Surrogate-model predictions

Within surrogate HSE06, a Na interstitial beside interstitial H in β-Si3N4 (remark: shallow levels aren't counted) is found to have a ε(+2/0) measured down from the conduction band edge of 3.37 eV.
Within estimated HSE06, the 1NN complex of the S-on-N substitution with Mn at a site normally held by Ga in wurtzite GaN (space group P63mc) (remark: shallow levels aren't counted) is found to have a +1/0 transition level relative to the CBM (downward) of 1.98 eV.
Within surrogate HSE06, a complex of an interstitial Fe atom and the Cr_i defect at nearest-neighbour separation in monoclinic HfO2 (remark: shallow levels aren't counted) is found to have a charge transition level (+6/+5) below the conduction band minimum of 4.38 eV.
Within surrogate HSE06, N at a site normally held by O and a single C atom replacing O on neighbouring sites in A-type La2O3 (remark: shallow levels aren't counted) is found to have an energy of the +7/+5 transition below the conduction band bottom of 4.36 eV.